Machine-learning estimates, not calculations

compound & space group & case & functional & remark & (2+/+) defect level below the bottom of the conduction band [eV] \\
\hline
HfO2 & Pca21 & In on Hf's site next to interstitial vanadium (V, which isn't a vacancy) & estimated HSE06 hybrid DFT & shallow levels aren't counted & 3.27 \\